Formula	Space group	Functional	Result
Ac3BO6	Cmc21	ML-r²SCAN	elastic constant C66 28 GPa
Ba2Ni8O32SiSr2V7	P1	ML-r2SCAN+U	predicted band gap in the presence of spin-orbit coupling 0.5 eV
scheelite-type O4PY	-	ML-r²SCAN	bandgap (r2SCAN, SOC not included) 6.2 eV
Se4Tl2Zn3	P-4m2	ML-r2SCAN+rVV10	predicted slope of the minimum direct gap vs. ln(V/V0) 1.9 eV